Machine-learning estimates for real and hypothetical materials (not calculations):

When CdB3P2Se2 (space group P-4m2) is calculated with ML-hybrid DFT (HSE06), the static dielectric constant ε_0 is 9.1.
When the junction between InAs1−xPx (x = 0.9375) and InxGa1−xAs (x = 0.875) (substrate: InP(001)) is calculated with ML-HSE06 + spin-orbit coupling (remark: this method failed a lab check), the valence band lineup (InAs0.0625P0.9375 measured from In0.875Ga0.125As) is -0.51 eV.
We ran ML-r2SCAN+rVV10 on the (1 1 0) surface plane of Sr2SnS4 (space group Ama2) and found that its surface energy per unit area is 0.53 J m-2.
When CaNiTi2O6 (space group P42/nmc) is calculated with ML-r2SCAN+U, the electron band mass is 0.96 m₀.
When Hf2Ta4C5 (space group R-3m) is calculated with ML-DFT (r2SCAN), the modulus of elasticity in shear is 190 GPa.
We ran ML-DFT (r2SCAN) on the neutral Ag vacancy in BaAgIn3 (space group Cmcm) (Ag-rich) and found that its formation energy is 0.70 eV.
We ran ML-r2SCAN+rVV10 with HSE06 band edges on a cubic Li2S(111)/cubic BaSnO3(100) junction, lattice match 2 and found that its valence band lineup (Li2S measured from BaSnO3) is 1.09 eV.
When Y8Ge5S (space group I-4) is calculated with ML-DFT (r2SCAN), the modulus of elasticity in shear is 41.1 GPa.
We ran ML-DFT (r2SCAN) on the (1 3 0) surface plane of rubidium orthosilicate (space group C2/c) and found that its surface energy per unit area is 0.32 J m-2.
We ran ML-DFT (r2SCAN) on the (001) surface of ThOsSiO (space group P4/nmm) and found that its surface energy per unit area is 1.27 J m-2.
We ran ML-HSE06 + spin-orbit coupling on the junction between InxGa1−xP (x = 0.5) and AlxGa1−xAs (x = 0.875) (substrate: GaAs(001)) (remark: this method failed a lab check) and found that its valence band lineup (In0.5Ga0.5P measured from Al0.875Ga0.125As) is 0.01 eV.
We ran ML-r2SCAN+rVV10 on dilute substitutional N in carbon (space group P63/mmc) and found that its impurity solution energy relative to its pure element is 1.02 eV.
We ran ML-r2SCAN+rVV10 with HSE06 band edges on the Ir(111)/CaWO4(001) interface and found that its n-SBH is 1.72 eV.
When CaIr3Ga2 (space group P6/mmm) is calculated with ML-DFT (r2SCAN), the ħω_p is 5.46 eV.
We ran ML-DFT (r2SCAN) on the (1 0 1) surface plane of Na3NbS4 (space group P-421c) and found that its ionization potential (IP) is 5.03 eV.
When Ta2Nb3Re5 (space group P4/mmm) is calculated with ML-DFT-PBEsol, the modulus of elasticity in shear is 147 GPa.
When the a-Nb2O5–InSb interface is calculated with ML-r2SCAN with hybrid band edges (remark: a learned potential made the glass; this method failed a lab check), the conduction band offset (CBO, Nb2O5 relative to InSb) is 1.71 eV.
When SrCaMgTeO6 (space group Pc) is calculated with ML-DFT (r2SCAN), the electron band mass is 0.52 m₀.
When amorphous Al55Sb45 oxynitride with 27% N is calculated with an ML model of a learned potential, the density ρ is 4.31 g cm⁻³.
We ran ML-DFT-PBEsol on RhAgAs (space group P-62m) and found that its resistivity ρ at 300 K is 45.5 μΩ-cm.
We ran ML-HSE06 + spin-orbit coupling on In0.875Al0.125P/GaAs0.4375Sb0.5625 on In0.875Al0.125As(110) (remark: this method failed a lab check) and found that its conduction band lineup (GaAs0.4375Sb0.5625 measured from In0.875Al0.125P) is 0.02 eV.
When the (0 1 1) surface plane of GeTa2O7 (space group Ibam) (from the bulk band edges) is calculated with ML-hybrid DFT (HSE06), the ionization potential (IP) is 9.28 eV.
When a rock-salt NaI(100)/cubic Cu3TaS4(110) junction is calculated with ML-r2SCAN+rVV10 with HSE06 band edges, the valence band lineup (NaI measured from Cu3TaS4) is -1.04 eV.
We ran ML-r2SCAN+rVV10 with HSE06 band edges on SbS2(110) [C2/m] covered by fcc Al(110) (remark: this method failed a lab check) and found that its n-SBH is 0.51 eV.
When bromine in nickel at 600 K is calculated with ML-DFT (r2SCAN), the GB segregation free energy is -1.27 eV.
We ran an ML model of a dielectric-dependent hybrid + spin-orbit coupling on the junction between SrZrO3 and PbSnO3 (substrate: PbSnO3(001)) (remark: this method failed a lab check) and found that its conduction band lineup (PbSnO3 measured from SrZrO3) is -1.86 eV.
We ran ML-DFT (r2SCAN) on IrMo on an a-ZrO2 substrate (remark: a learned potential made the glass; this method failed a lab check) and found that its effective work function is 4.33 eV.
We ran ML-HSE06 + spin-orbit coupling on AlAs0.6875Sb0.3125/Zn0.4375Cd0.3125Mg0.25Se0.625Te0.375 on GaAs0.875Sb0.125(001) (remark: this method failed a lab check) and found that its valence band lineup (AlAs0.6875Sb0.3125 measured from Zn0.4375Cd0.3125Mg0.25Se0.625Te0.375) is 0.49 eV.
When TbAlCr2O6 (space group Ibam) (at 300 K) is calculated with ML-r2SCAN+U, the κ_lat without phonon-isotope scattering is 8.9 W/(m·K).
We ran ML-r2SCAN+U on Sc3Al5Ga3Fe5O32 (space group P-4m2) and found that its modulus of elasticity in shear is 91 GPa.
When the (111) surface of Ba (space group Fm-3m) is calculated with ML-r2SCAN+rVV10, the E_vac − E_F is 2.58 eV.
We ran ML-DFT (r2SCAN) on GaTa on amorphous Al2O3 (remark: a learned potential made the glass; this method failed a lab check) and found that its effective work function is 4.14 eV.